Estimates from a network trained on simulations:

| Compound | Space group | Method | CIE L* |
|---|---|---|---|
| Ca2Pd6Al | R-3m | ML-r²SCAN | 79.2 |
| tetragonal Zr2Ru5ZnPd2 | P4/mbm | ML-r²SCAN | 81.8 |